Output of a DFT surrogate for known or invented materials (not calculations)

compound; symmetry; functional; formation energy from the elements [eV/atom]
Na2Mo7N12; P213; ML-DFT-r2SCAN; -0.37
TiMoRh6; P4/mmm; ML-DFT-r2SCAN; -0.48
Fe3Co3Rh2; P4/mmm; ML-DFT-r2SCAN; -0.15
KPbCo2Cl8; R-3; ML-r²SCAN+U+rVV10; -1.17